Estimated by a model fitted to DFT

hexagonal lanthanum oxide (P-3m1), complex formed by a missing O atom and Zn on the La site
functional: ML-estimated HSE06
remark: shallow levels aren't counted
trap level E_t − E_v (+1/0): 4.01 eV